Surrogate-model predictions

Calculations on Cl on O's site next to interstitial F in rutile TiO2 (space group P42/mnm) with ML-HSE06 hybrid DFT yield a pairing energy ((Cl_O–F_i)^2+ formed from Cl_O^+ + F_i^+, positive = bound) of 0.46 eV.
With ML-predicted HSE06 hybrid DFT, we obtain for a defect pair of a Sr atom occupying a Sc lattice site and a F interstitial in cubic Sc2O3 (remark: shallow levels aren't counted) an acceptor level (0/-) below Ec of 4.09 eV.
With estimated HSE06 hybrid DFT, we obtain for a defect pair of a C interstitial and a H interstitial in α-Al2O3 (remark: shallow levels aren't counted) a donor level (+/0) above Ev of 4.29 eV.
Calculations on a defect pair of a S atom occupying an O lattice site and a Ni interstitial in m-ZrO2 with estimated HSE06 hybrid DFT (remark: shallow levels aren't counted) yield a transition level (6+/4+) above Ev of 1.05 eV.